Machine-learning estimates, not calculations

{"compound": "orthorhombic BaGeO3(001) with a hexagonal Zr3Al3C5(0001) overlayer", "method": "ML-predicted r²SCAN+rVV10", "remark": "this method failed a lab check: work of separation", "interface separation energy [J/m²]": 1.4}
{"compound": "hexagonal Ti(10-10) with a cubic SrHg(110) overlayer", "method": "ML-predicted r²SCAN+rVV10", "interface separation energy [J/m²]": 2}
{"compound": "cubic MgO(100) with a tetragonal LaCuOSe(100) overlayer", "method": "ML-predicted r²SCAN+rVV10", "interface separation energy [J/m²]": 0.7}
{"compound": "R-3m PdCoO2(01-12) on Pa-3 PtAs2(110)", "method": "ML-predicted r²SCAN+rVV10", "remark": "this method failed a lab check: work of separation", "interface separation energy [J/m²]": 1.6}
{"compound": "cubic Sc4C3(110) with a rhombohedral KPrO2(10-14) overlayer", "method": "ML-predicted r²SCAN+rVV10", "interface separation energy [J/m²]": 1.3}
{"compound": "P6/mmm FeSn(10-10) on Fm-3m Cu(100)", "method": "ML-predicted r²SCAN+rVV10", "interface separation energy [J/m²]": 2.4}
{"compound": "orthorhombic SrCaGe(001) with a trigonal HfS2(0001) overlayer", "method": "ML-predicted r²SCAN+rVV10", "interface separation energy [J/m²]": 0.9}
{"compound": "cubic Cu3NbS4(110) with a cubic Co2FeSi(110) overlayer", "method": "ML-predicted r²SCAN+rVV10", "remark": "this method failed a lab check: work of separation", "interface separation energy [J/m²]": 1.4}
{"compound": "orthorhombic Ag3Sn(100) with a tetragonal Hf2Si(211) overlayer", "method": "ML-predicted r²SCAN+rVV10", "interface separation energy [J/m²]": 2.5}
{"compound": "cubic RbI(110) with a tetragonal Hf3Ge(110) overlayer", "method": "ML-predicted r²SCAN+rVV10", "remark": "this method failed a lab check: work of separation", "interface separation energy [J/m²]": 0.7}
{"compound": "P4/mmm CoPt(101) on P42/mnm FeF2(001)", "method": "ML-predicted r²SCAN+rVV10", "remark": "this method failed a lab check: work of separation", "interface separation energy [J/m²]": 1}
{"compound": "Fm-3m Cu(110) on R-3m RbPrSe2(10-14)", "method": "ML-predicted r²SCAN+rVV10", "remark": "this method failed a lab check: work of separation", "interface separation energy [J/m²]": 1}
{"compound": "monoclinic LaNbO4(22-1) with a trigonal ThCu2P2(0001) overlayer", "method": "ML-predicted r²SCAN+rVV10", "interface separation energy [J/m²]": 0.8}
{"compound": "Fddd SrN6(011) on Pm-3m CsPbBr3(110)", "method": "ML-predicted r²SCAN+rVV10", "interface separation energy [J/m²]": 0.3}
{"compound": "Pnma CoB(210) on Cmcm YGe3(010)", "method": "ML-predicted r²SCAN+rVV10", "interface separation energy [J/m²]": 3.3}
{"compound": "P6/mmm ZrB2(10-11) on P6222 CrSi2(10-10)", "method": "ML-predicted r²SCAN+rVV10", "remark": "this method failed a lab check: work of separation", "interface separation energy [J/m²]": 4.1}
{"compound": "cubic NdPt2(111) with a cubic ScPd3(111) overlayer", "method": "ML-predicted r²SCAN+rVV10", "interface separation energy [J/m²]": 3.3}
{"compound": "cubic CaSe(100) with a cubic ZnTe(100) overlayer", "method": "ML-predicted r²SCAN+rVV10", "interface separation energy [J/m²]": 0.7}
{"compound": "P63/m Ti3Se4(10-10) on Fm-3m SrCl2(110)", "method": "ML-predicted r²SCAN+rVV10", "remark": "this method failed a lab check: work of separation", "interface separation energy [J/m²]": 0.9}
{"compound": "monoclinic MgGeO3(110) with a hexagonal VB2(10-12) overlayer", "method": "ML-predicted r²SCAN+rVV10", "remark": "this method failed a lab check: work of separation", "interface separation energy [J/m²]": 1.5}
{"compound": "cubic InP(100) with a hexagonal TiB2(10-12) overlayer", "method": "ML-predicted r²SCAN+rVV10", "remark": "this method failed a lab check: work of separation", "interface separation energy [J/m²]": 2.9}
{"compound": "CuZn(110)/ZrSi(111)", "method": "ML-predicted r²SCAN+rVV10", "remark": "this method has passed no lab check, and failed one on pairs that react", "work of interfacial separation per unit area [J/m²]": 2.7}
{"compound": "Pm-3m SrMg(110) on Fm-3m CoSi2(110)", "method": "ML-predicted r²SCAN+rVV10", "interface separation energy [J/m²]": 2.4}
{"compound": "triclinic HfZrO4(001) [baddeleyite (001)] with a tetragonal FeNi(001) overlayer", "method": "ML-predicted r²SCAN+rVV10", "remark": "this method failed a lab check: work of separation", "interface separation energy [J/m²]": 1.9}